The room-temperature ML-estimated direct gap of Tl$_2$MgRu(CN)$_6$ is 4.91 electron volts.